Estimates from a network trained on simulations.

Mg2Te3 in P-3m1 by ML-DFT-PBEsol => resistivity at 300 K 58 μΩ cm
CuRh2O4 in Fd-3m by ML-DFT (r2SCAN) => resistivity at 300 K 162 μΩ cm
Mg2Nb2ZnAg3Rh8 in P4/mmm by ML-DFT (r2SCAN) => resistivity at 300 K 14.7 μΩ cm
LaPdIn in Pnma by ML-DFT (r2SCAN) => resistivity at 300 K 71 μΩ cm